Learned estimates of DFT results for known or invented materials.

| Crystal | Symmetry | Method | Remark | Result |
|---|---|---|---|---|
| LiYZr11O23 | C2 | ML-r²SCAN | - | bulk modulus B0 170 GPa |
| amorphous GaGeSe (atomic ratio Ga:Ge:Se = 19:50:31) | - | ML-r2SCAN+rVV10 | a learned potential made the glass | Young's modulus 61 GPa |